Machine-learning estimates for possibly hypothetical materials:

compound; space group; theory; elastic modulus c13 [GPa]
CaAl2Sn2O8; P-3; ML-r2SCAN; 63